Estimates from a network trained on simulations (not first-principles results)

Crystal & Space group & Method & Remark & Result \\
\hline
Ru$_{7}$Pd$_{7}$Ga$_{7}$Mn$_{2}$MgO$_{32}$ & P$\bar{1}$ & ML-r²SCAN+U & - & lower limit of lattice thermal conductivity 1.45 W/(m K) \\
MoTa$_{2}$P$_{6}$O$_{21}$ & P2$_{1}$/c & ML-r²SCAN + spin-orbit coupling & - & SOC-induced conduction-band spin splitting 0.0 meV \\
CuAl$_{18}$MgBa$_{2}$ & P6$_{3}$/mmc & ML-r²SCAN & probably metallic, and in good metals electrons carry most of the heat & lower limit of lattice thermal conductivity 0.94 W/(m K) \\
Sn$_{9}$Sc$_{2}$AsO$_{7}$ & P4/nmm & ML-r²SCAN & - & transverse acoustic velocity 2.21 km/s \\
Hf$_{7}$Ca$_{5}$Cs$_{14}$Te$_{8}$Se$_{18}$ & P2$_{1}$/c & ML-r²SCAN+rVV10 & - & m$_{e}$* along c 1.12 mₑ \\
TlLiS$_{2}$ & P$\bar{3}$m1 & ML-r²SCAN+rVV10 & - & v$_{l}$ 3.58 km/s \\
Ag$_{3}$Ni$_{5}$Sb$_{4}$ & Pmm2 & ML-r²SCAN & - & E$_{coh}$ 3.57 eV/atom \\
Lu$_{5}$AlLi$_{2}$O$_{10}$ & P2$_{1}$/c & ML-r²SCAN + spin-orbit coupling & - & SOC-induced conduction-band spin splitting 0.0 meV \\
TaSn$_{2}$Pd$_{9}$ & P4/mmm & ML-r²SCAN & - & ρ$_{calc}$ 12.1 g/cm³ \\
scandium(III) sulfide & Pnma & ML-r²SCAN+rVV10 shifted to the HSE06 gap & - & predicted absorption threshold measured from the band-gap energy 0.574 eV \\
Pd$_{5}$Cu$_{5}$Cr$_{2}$VNb & C222 & ML-r²SCAN & - & magnitude of the spin polarization at the Fermi level 0.8 % \\
Mg4MnS2 & R-3m & ML-r²SCAN+rVV10 & - & optical reflectivity R at 450 nm 38.2 % \\
LaTlK$_{2}$F$_{8}$ & P2/m & ML-r²SCAN & - & predicted direct gap E$_{g}$^dir 3.77 eV \\
PbFe$_{4}$Ti & F$\bar{4}$3m & ML-r²SCAN & - & ratio of absorption cross-section to particle volume for a small sphere suspended in water at wavelengths of 400 to 700 nm 13.1 μm²/μm³ \\
Mg3Cd5BiN & P3m1 & ML-r²SCAN & - & N(E$_{F}$) 0.211 per eV per atom \\
Si11Bi5As2H5O4 & P-421c & ML-r²SCAN + spin-orbit coupling & - & r2SCAN gap with SOC 0.61 eV \\